Machine-learning estimates, not calculations

compound  system  theory  result
zinc-blende GaAs  nearest-neighbor pair of O substituting for As and substitutional Hf on the Ga sublattice  estimated HSE06  stabilization energy of the pair in Hf_Ga(+1) + O_As(+1) → Hf_Ga–O_As(+2) 0.1 eV
2H-MoS2  Te_S substitutional defect immediately neighbouring Ca substituting for Mo  ML-predicted HSE06  charge-neutral pair binding energy 0.65 eV